monoclinic Ca3ScZr2As6 (calcium scandium zirconium arsenide) (space group C2/m) by ML-DFT-r2SCAN → intraband plasma frequency 2.72 eV
amorphous Ge23Te34Se43 by ML-r2SCAN+rVV10 (remark: a learned potential made the glass) → formation energy E_f -0.07 eV atom⁻¹
Mg41.5B5Al3.5O41.5N8.5 glass by ML-r2SCAN+rVV10 (remark: a learned potential made the glass) → formation energy E_f -2.49 eV atom⁻¹
Pb (001) bonded to fluorite-structured CdF2 (111) by ML-r2SCAN+rVV10 with HSE06 band edges → Schottky barrier Φn 0.20 eV
monoclinic Ba6BiP3 (barium bismuth phosphide) (space group P2_1/m) by ML-DFT-r2SCAN → total (electronic + ionic) dielectric constant 18.3
orthorhombic K2CdSiO4 (space group Pca2_1), cadmium self-interstitial (Cd_i) by ML-r2SCAN with HSE06 band edges (remark: further charges may be stable) → (+/0) CTL above the VBM 3.17 eV
Al-Si-Ti-O glass (cation ratio Al:Si:Ti = 48:48:4) by ML-DFT-HSE06 (remark: a learned potential made the glass) → estimated electronic band gap taking tail states into account 4.77 eV
hexagonal Y4CuRu3Si4 (yttrium copper ruthenium silicide) (space group P6_3/mmc), (10-10) surface by ML-DFT-r2SCAN → surface energy σ 1.60 J/m^2